A fitted model's guesses for possibly hypothetical materials:

According to ML-r2SCAN+rVV10, hafnium (0001) on a PbTi3O7 (001) substrate (remark: this method failed a lab check) has a work of separation W_sep of 3.19 J/m².
At the ML-r2SCAN+rVV10 level, TaNi3 (100) on a Cu2SnTe3 (010) substrate (remark: this method failed a lab check) shows a work of separation W_sep of 1.98 J/m².
At the ML-r2SCAN+rVV10 level, scandium monotelluride (10-10) on a silver gallium telluride (110) substrate (remark: this method failed a lab check) shows a work of separation W_sep of 0.47 J/m².
At the ML-r2SCAN+rVV10 level, C2/m BiS2(10-1) on P63mc AlN(0001)B, fit 2 (remark: this method failed a lab check) shows a work of separation W_sep of 1.84 J/m².
At the ML-r2SCAN+rVV10 level, P21/m HfS3(001) on F-43m InP(100), fit 2 (remark: this method failed a lab check) shows a work of separation W_sep of 0.35 J/m².
According to ML-r2SCAN+rVV10, FeCo (110) on a silicon (100) substrate, lattice match 3 (remark: this method failed a lab check) has a work of separation W_sep of 3.30 J/m².
According to ML-r2SCAN+rVV10, tantalum arsenide (001) on a CaMg2Sb2 (0001) substrate (remark: this method failed a lab check) has a work of separation W_sep of 2.11 J/m².
At the ML-r2SCAN+rVV10 level, tetragonal hafnium oxide (100) on a lithium sulfide (110) substrate (remark: this method failed a lab check) shows a work of separation W_sep of 1.41 J/m².
At the ML-r2SCAN+rVV10 level, calcium fluoride (111) on a cubic lanthanum aluminate (110) substrate (remark: this method failed a lab check) shows a work of separation W_sep of 1.30 J/m².
At the ML-r2SCAN+rVV10 level, SrNiF6 (10-10) on an yttrium oxyfluoride (0001) substrate, lattice match 3 (remark: this method failed a lab check) shows a work of separation W_sep of 0.45 J/m².
According to ML-r2SCAN+rVV10, barium stannate (100) on an yttrium tetraboride (001) substrate, lattice match 3 (remark: this method failed a lab check) has a work of separation W_sep of 3.65 J/m².
According to ML-r2SCAN+rVV10, InSbS3 (001) on an AgScO2 (01-12) substrate, lattice match 4 (remark: this method failed a lab check) has a work of separation W_sep of 0.49 J/m².
According to ML-r2SCAN+rVV10, cubic hafnium oxide (110) on a cubic gallium nitride (110) substrate (remark: this method failed a lab check) has a work of separation W_sep of 1.87 J/m².
According to ML-r2SCAN+rVV10, Fm-3m TiC(100) on Im-3m Ta(110) (remark: this method failed a lab check) has a work of separation W_sep of 4.08 J/m².
According to ML-r2SCAN+rVV10, BaMoO3 (100) on a Ga4GeO8 (20-1) substrate (remark: this method failed a lab check) has a work of separation W_sep of 1.17 J/m².
At the ML-r2SCAN+rVV10 level, LaPb3 (110) on a copper tantalum sulfide (110) substrate, lattice match 2 (remark: this method failed a lab check) shows a work of separation W_sep of 1.04 J/m².
At the ML-r2SCAN+rVV10 level, thallium (10-11) on a magnesium fluoride (110) substrate (remark: this method failed a lab check) shows a work of separation W_sep of 0.34 J/m².
According to ML-r2SCAN+rVV10, lead fluorobromide (001) on an aluminum antimonide (110) substrate (remark: this method failed a lab check) has a work of separation W_sep of 0.22 J/m².
At the ML-r2SCAN+rVV10 level, calcium telluride (100) on a Hf3Al3C5 (0001) substrate, lattice match 2 (remark: this method failed a lab check) shows a work of separation W_sep of 1.09 J/m².
According to ML-r2SCAN+rVV10, monoclinic alumina (100) on a ruthenium monosilicide (100) substrate (remark: this method failed a lab check) has a work of separation W_sep of 0.89 J/m².
According to ML-r2SCAN+rVV10, copper(I) chloride (110) on a nickel fluoride (100) substrate (remark: this method failed a lab check) has a work of separation W_sep of 0.39 J/m².
At the ML-r2SCAN+rVV10 level, LaPb3 (100) on a vanadium dihydride (111) substrate (remark: this method failed a lab check) shows a work of separation W_sep of 1.43 J/m².
According to ML-r2SCAN+rVV10, I4/mmm SrO2(001) on P63mc InN(11-20), fit 2 (remark: this method failed a lab check) has a work of separation W_sep of 0.79 J/m².
According to ML-r2SCAN+rVV10, I4/mmm La2BiO2(103) on P63/mmc PtSb(10-10) (remark: this method failed a lab check) has a work of separation W_sep of 0.89 J/m².
According to ML-r2SCAN+rVV10, RuGa2 (001) on a δ-NbN (100) substrate (remark: this method failed a lab check) has a work of separation W_sep of 2.27 J/m².
At the ML-r2SCAN+rVV10 level, C2221 BaNb2O6(010) on P-3m1 HfS2(0001) (remark: this method failed a lab check) shows a work of separation W_sep of 0.35 J/m².
At the ML-r2SCAN+rVV10 level, I-42m Cu2CdSnS4(103) on P21 Te2O5(001) (remark: this method failed a lab check) shows a work of separation W_sep of 0.76 J/m².
At the ML-r2SCAN+rVV10 level, YMg (110) on a Mo3B2 (110) substrate, lattice match 2 (remark: this method failed a lab check) shows a work of separation W_sep of 3.54 J/m².
According to ML-r2SCAN+rVV10, barium fluoride (111) on a barium stannate (100) substrate (remark: this method failed a lab check) has a work of separation W_sep of 0.91 J/m².
At the ML-r2SCAN+rVV10 level, SrMg2As2 (0001) on a potassium iodide (100) substrate (remark: this method failed a lab check) shows a work of separation W_sep of 0.38 J/m².
At the ML-r2SCAN+rVV10 level, Ta4N5 (001) on a magnesium ditelluride (100) substrate (remark: this method failed a lab check) shows a work of separation W_sep of 0.95 J/m².
At the ML-r2SCAN+rVV10 level, P2/c Lu2WO6(001) on Pm-3m BaTiO3(110) (remark: this method failed a lab check) shows a work of separation W_sep of 1.89 J/m².